Calculated results with some random noise added

Task: estimate the approximate HSE06 result for the C_N-Ge_Al pair in wurtzite AlN (P63mc).
Answer: energy of the +1/0 transition above the valence band top 0.91 eV

Q: What does approximate HSE06 give for Y at a site normally held by Al paired with Ca at a site normally held by Al at nearest-neighbour distance in α-Al2O3?
A: The +1/0 level, VBM-referenced is 0.8 eV.

Q: What does approximate HSE06 give for a nitrogen atom occupying an oxygen site next to scandium at a hafnium site in monoclinic HfO2 (P21/c) (remark: N_O–Sc_Hf(+4) has rearranged away from the named sites; N_O–Sc_Hf(+3) has rearranged away from the named sites)?
A: The +4/+3 thermodynamic level (from VBM) is 0.64 eV.